Predictions of a model fitted to DFT for real and hypothetical materials

Formula  Symmetry  Case  Theory  Remark  Result
La0.5Bi0.5GaO3/KTa0.5Nb0.5O3 on Ba0.5Pb0.5SnO3(001)  -  -  an ML model of a dielectric-dependent hybrid with spin–orbit coupling  this method failed a lab check  valence-band offset (La0.5Bi0.5GaO3 minus KTa0.5Nb0.5O3) 0.3 eV
Cd3O4Zn  Pmn2_1  hydrogen interstitial defect (H_i), growth conditions giving the lowest defect formation energy  ML-r2SCAN with HSE06 band edges  further charges may be stable  ΔHf (EF = E_VBM + Eg/2) -0.5 eV
Al2S3  Cc  neutral vacant sulfur site (Va_S), under sulfur-rich conditions  ML-r2SCAN meta-GGA  -  energy of formation 2.8 eV
Ba3Ca2N12Ti6Zn  P-1  calculated at 300 K  ML-r2SCAN meta-GGA  -  monoisotopic lattice thermal conductivity 3 W/m·K
Mg(OH)2Br·2H2O  C2/c  -  ML-r2SCAN+rVV10  -  predicted VBM–CBM gap 4.9 eV
glassy SiYOxNy (Si:Y = 84:16, O:N = 62:38)  -  -  ML-r2SCAN meta-GGA  a learned potential made the glass  predicted band gap including tail states 3.5 eV
Al2(CN2)3  R-3c  neutral Al vacancy, Al-rich  ML-r2SCAN meta-GGA  -  energy of formation 9.5 eV
LiNa3S8U3  R-3m  -  ML-r2SCAN meta-GGA  -  bulk modulus 38 GPa